ML-r²SCAN gives ordered AgSn₀.₅Ge₀.₅Se₂ (Pmn2₁) (absolute temperature 300 K) a κL (isotopically pure) of 0.50 W/mK.